Machine-learning estimates, not calculations

| crystal | theory | remark | work of separation per unit area [J/m^2] |
|---|---|---|---|
| Tm(0001)/OsSb2(010) interface | estimated r²SCAN+rVV10 | this method failed a lab check: work of separation | 2.95 |
| I-4 Cu2ZnSnSe4(001) on I-42m Cu2ZnGeSe4(001) | estimated r²SCAN+rVV10 | - | 0.98 |
| ErSb(100)/fcc Co(100) interface | estimated r²SCAN+rVV10 | - | 2.32 |
| Sc2O2S(0001)/ZnTe(100) interface | estimated r²SCAN+rVV10 | - | 0.43 |